Properties predicted by machine learning for real and hypothetical materials (not calculations).

With ML-HSE06, on the structure from r²SCAN+rVV10, we obtain for B2CBrF7 in Pm a high-frequency dielectric constant (HSE06) of 1.94.

With ML-PBEsol+U, we obtain for CsAs3O8 in C2/c a low-frequency dielectric constant of 9.0.